Estimated by a model fitted to DFT

compound, method, remark, work of separation [J/m²]
Nb3Pt(111) (Pm-3n) on top of La(100) (Fm-3m), ML-predicted r2SCAN+rVV10, -, 3.2
Pnma Ru2Si(010) on P63/mmc LiNbO2(0001), ML-predicted r2SCAN+rVV10, this method failed a lab check: work of separation, 1
Fe3Si(110) (Fm-3m) on top of K2SiF6(111) (Fm-3m), ML-predicted r2SCAN+rVV10, this method failed a lab check: work of separation, 0.2
Y(0001) on Sr-ended SrVO3(001) (cubic perovskite structure), ML-predicted r2SCAN+rVV10, "this method has passed no lab check, and failed one on pairs that react", 1.4
RbSmSe2(10-11) (R-3m) on top of BiTaO4(110) (Pnna), ML-predicted r2SCAN+rVV10, -, 0.8
CuPd(110) bonded to W2C(101), ML-predicted r2SCAN+rVV10, "this method has passed no lab check, and failed one on pairs that react", 3.7
KCl(100) (Fm-3m) on top of BeS(100) (F-43m), ML-predicted r2SCAN+rVV10, -, 0.6
Na2Se(110) (Fm-3m) on top of CdTe(100) (F-43m), ML-predicted r2SCAN+rVV10, -, 0.5
TaNi2(001) (I4/mmm) on top of W(110) (Im-3m), ML-predicted r2SCAN+rVV10, -, 5
Nb5Ge3(211) (I4/mcm) on top of HfSe3(10-1) (P2_1/m), ML-predicted r2SCAN+rVV10, this method failed a lab check: work of separation, 2.1
CuAl2(110) (I4/mcm) on top of LuPd(100) (Pm-3m), ML-predicted r2SCAN+rVV10, -, 2.9
Ta4AlC3(0001) (P6_3/mmc) on top of La4Ti3O12(01-12) (R-3), ML-predicted r2SCAN+rVV10, this method failed a lab check: work of separation, 1.5
Cu3Sn(001) (Pmmn) on top of Li(100) (Im-3m), ML-predicted r2SCAN+rVV10, -, 1.8
Sr2Ru3O10(10-1) (C2/m) on top of Pt(110) (Fm-3m), ML-predicted r2SCAN+rVV10, -, 2.4
SmRh(100) (Pm-3m) on top of KHoS2(0001) (R-3m), ML-predicted r2SCAN+rVV10, this method failed a lab check: work of separation, 0.8
AlSb(110) (F-43m) on top of GdAlO3(001) (Pnma), ML-predicted r2SCAN+rVV10, -, 1.1
TaB(111) (Cmcm) on top of In(101) (I4/mmm), ML-predicted r2SCAN+rVV10, -, 2.3
Ir(001) bonded to Zr-terminated ZrB2(0001), ML-predicted r2SCAN+rVV10, "this method has passed no lab check, and failed one on pairs that react", 6.7
Pm-3n W(100) on Pnma Ir2Si(010), ML-predicted r2SCAN+rVV10, -, 5.8
BaSe3(100) (P-42_1m) on top of SnSb2Te4(0001) (R-3m), ML-predicted r2SCAN+rVV10, -, 0.3
P-6m2 TaN(10-10) on Pm-3m RbGeI3(110), ML-predicted r2SCAN+rVV10, this method failed a lab check: work of separation, 0.3
ZrTe(10-11) (P-6m2) on top of PbO(100) (Pbcm), ML-predicted r2SCAN+rVV10, this method failed a lab check: work of separation, 0.8
Al(001) on Ti-ended Ti2SnC(0001) (211 MAX structure), ML-predicted r2SCAN+rVV10, "this method has passed no lab check, and failed one on pairs that react", 4
Im-3m Nb(110) on Pnma MoGe2(100), ML-predicted r2SCAN+rVV10, -, 3.9